Learned estimates of DFT results for materials that may not exist (not simulated directly):

According to ML-HSE06 + spin-orbit coupling, the Ga₀.₆₂₅In₀.₃₇₅As/In₀.₁₈₇₅Al₀.₈₁₂₅As₀.₆₂₅P₀.₃₇₅ heterojunction (substrate: In₀.₂₅Ga₀.₇₅As(001)) (remark: this method failed a lab check) has a conduction band offset ΔE_c (positive if lower in In₀.₃₇₅Ga₀.₆₂₅As) of 0.51 eV.

At the ML-r2SCAN level, the (001) surface plane of NaLaPdO₃ [C2/m, #12] shows a valence band maximum below the vacuum level of 3.48 eV.

According to ML-HSE06, the F self-interstitial in Ba₃BF₉ [Pnma, #62] (remark: further charges may be stable) has a (+/0) thermodynamic transition level above the valence band edge of 0.63 eV.

According to ML-r2SCAN, a cobalt monosilicide/AlGaSb₂(110) Schottky junction has an areal energy density of the interface of 1.46 J/m².

At the ML-r2SCAN level, BaB₁₀Pb₃O₁₄F₁₀ [Cmc2₁, #36] (remark: without LO-TO splitting) shows a top zone-centre optical mode of 1439 cm-1.

At the ML-r2SCAN level, the (112) surface plane of Ba₈Hf₃Sb₄O₂₄ [I4/mmm, #139] (from the bulk band edges) shows a valence band maximum below the vacuum level of 5.06 eV.

At the ML-r2SCAN level, Y₅HfSn₃Ag₆ [Imm2, #44] shows a bulk modulus of 80 GPa.

At the ML-r2SCAN+rVV10 with HSE06 band edges level, Ba on Rb's site in RbSmSn4Se5S3 [P-1] (in the growth that favours it most) (remark: further charges may be stable) shows a formation energy with the Fermi level at midgap of 0.16 eV.

According to ML-r2SCAN, the (111) surface plane of ScIr [Pm3̄m, #221] has a vacuum work function of 3.77 eV.

At the ML-G0W0 with spin-orbit coupling level, BaMg₂Sb₂ [P2/m, #10] shows an estimated band gap of 1.46 eV.

According to ML-HSE06 + spin-orbit coupling, the Mg₀.₆₈₇₅Hg₀.₃₁₂₅S/Cd₀.₁₂₅Zn₀.₈₇₅Se heterojunction (substrate: GaAs(001)) (remark: this method failed a lab check) has a valence band offset ΔE_v (positive if lower in Zn₀.₈₇₅Cd₀.₁₂₅Se) of -0.85 eV.

According to ML-r2SCAN+rVV10, amorphous Ge69Te31 oxide (remark: a learned potential made the glass) has an E-modulus of 49.4 GPa.

According to ML-r2SCAN, CrAu7Bi [P4mm] (remark: without LO-TO splitting) has a top zone-centre optical mode of 178 cm-1.

According to ML-r2SCAN+rVV10 with HSE06 band edges, CuZn(110) on TiO2-ended BaTiO3(001) (cubic perovskite structure) has a Φ_Bn of 0.04 eV.

According to ML-r2SCANh, BiCuTe₂ [R3̄m, #166] has an estimated band gap of 0.72 eV.

According to ML-r2SCAN+rVV10, the gold(100)–monolayer bismuth oxychloride interface has an ideal work of separation (unrelaxed) of 0.40 J/m².